Estimated by a model fitted to DFT

orthorhombic Pt2Ge3(201)/tetragonal Nb3Si2(100) by ML-r2SCAN+rVV10 → work of separation 3.3 J m-2
rhombohedral Bi2GeTe4(0001)/rhombohedral RbNdS2(0001) by ML-r2SCAN+rVV10 → work of separation 0.28 J m-2
hexagonal CdS(0001)A/trigonal CaMg2Sb2(0001) by ML-r2SCAN+rVV10 → work of separation 0.81 J m-2
monoclinic Pt3Si(11-1)/L12 HfIr3(110) by ML-r2SCAN+rVV10 → work of separation 4.41 J m-2
orthorhombic BaPdS2(110)/orthorhombic Au2O3(100) by ML-r2SCAN+rVV10 → work of separation 1.63 J m-2
Pnma Sn2S3(101) on I-42d CuInS2(110) by ML-r2SCAN+rVV10 → work of separation 0.39 J m-2
tetragonal Sr2Nb5O9(001)/rhombohedral Sr2NI(0001) by ML-r2SCAN+rVV10 (remark: this method failed a lab check: work of separation) → work of separation 0.52 J m-2
tetragonal Ta2Si(101)/tetragonal PrSF(001) by ML-r2SCAN+rVV10 (remark: this method failed a lab check: work of separation) → work of separation 1.66 J m-2
cubic LuRh2(110)/hexagonal AlN(11-20) by ML-r2SCAN+rVV10 (remark: this method failed a lab check: work of separation) → work of separation 2.45 J m-2
I4/mmm Dy2O2Te(102) on Pnma MoO3(100) by ML-r2SCAN+rVV10 → work of separation 0.91 J m-2
Pm-3m Pd3Sn(100) on Fm-3m PbSe(100) by ML-r2SCAN+rVV10 (remark: this method failed a lab check: work of separation) → work of separation 1.83 J m-2
bcc Mo(110)/tetragonal ZrH2(101) by ML-r2SCAN+rVV10 → work of separation 3.43 J m-2